Machine-learning estimates, not calculations

compound  space group  case  theory  remark  result
diamond (C)  -  Mo on the C site next to a Ni interstitial  ML-predicted HSE06  shallow levels aren't counted  energy of the +1/0 transition above the valence band top 2.92 eV
zinc-blende InP  F-43m  Li_In-V_P pair  ML-predicted HSE06  shallow levels aren't counted  thermodynamic +1/-1 level above the valence band 0.77 eV